Machine-learning estimates, not calculations

surrogate HSE06 run on monoclinic HfO2, nearest-neighbour pair of Mo occupying one Hf site and the Na_i defect (remark: shallow levels aren't counted) finished: +2/+1 ionization level above the VBM = 3 eV